Estimated by a model fitted to DFT

surrogate r²SCAN+rVV10 predicts that Pa-3 MgTe2(100) on P-31m CdAs2O6(10-10) has a W_sep of 1 J/m2.
surrogate r²SCAN+rVV10 gives Ca₂Si(001) with an Au(111) overlayer (remark: this method failed a lab check: work of separation) a W_sep of 2.1 J/m2.
surrogate r²SCAN+rVV10 predicts that BeSe(111)A with a SrF₂(111) overlayer has a W_sep of 0.9 J/m2.
surrogate r²SCAN+rVV10 predicts that TaRuSb(100) with an Al(110) overlayer (remark: this method failed a lab check: work of separation) has a W_sep of 2.5 J/m2.
surrogate r²SCAN+rVV10 gives CuGaS₂(110) with a RbO(001) overlayer a W_sep of 0.3 J/m2.
surrogate r²SCAN+rVV10 gives Ta(110) with a ZrSi₂(021) overlayer a W_sep of 3.9 J/m2.
surrogate r²SCAN+rVV10 gives hexagonal C(0001) with an YRh₂(110) overlayer a W_sep of 1.1 J/m2.
surrogate r²SCAN+rVV10 predicts that Pt₃Sn(111) bonded to polar orthorhombic hafnia-structured ZrO₂(210) (remark: this method failed a lab check: a work of adhesion's change between two substrates) has a W_sep of 1.2 J/m2.
surrogate r²SCAN+rVV10 gives C-type Pr₂O₃(110) with a Be(0001) overlayer (remark: this method failed a lab check: work of separation) a W_sep of 1.3 J/m2.
surrogate r²SCAN+rVV10 gives ScNiSb(110) with an InGaAs₂(112) [zincblende (110)] overlayer a W_sep of 2 J/m2.
surrogate r²SCAN+rVV10 gives TaN(112̄0) [P6̄2m] with a Ta(100) overlayer a W_sep of 4.1 J/m2.
surrogate r²SCAN+rVV10 gives BaPd(010) with a bcc W(110) overlayer a W_sep of 1.9 J/m2.
surrogate r²SCAN+rVV10 gives NiSi₂(111) with a TaB₂(0001) overlayer a W_sep of 3.9 J/m2.
surrogate r²SCAN+rVV10 gives Pd₄Se(100) with a Zr₃AlN(001) overlayer a W_sep of 4.7 J/m2.
surrogate r²SCAN+rVV10 gives Co₃O₄(110) with a TaN(101̄1) [P6̄m2] overlayer (remark: this method failed a lab check: work of separation) a W_sep of 4.2 J/m2.
surrogate r²SCAN+rVV10 gives Mg(0001) bonded to La₂SiO₅(1̄01) (remark: this method failed a lab check: a work of adhesion's change between two substrates) a W_sep of 0.8 J/m2.